Estimates, from a fitted model

# ML-estimated volume per atom [Å³/atom]; ML-estimated bulk modulus B [GPa]
TmSb2 = 26.4 64
Rb2Zn3As4O14 (P2_1) = 15.40 40.3
RbLuS2O6 = 16.10 35.6
ReSi2AgH8N2O4 = 10.39 32.6
TlTb2Ag3Te5 = 29.3 40.9
KAs2Hg3TlI4 = 34.0 18.0
K10S4O3 = 27.2 23.8
BaCu5.8Ag0.2P2 = 16.24 82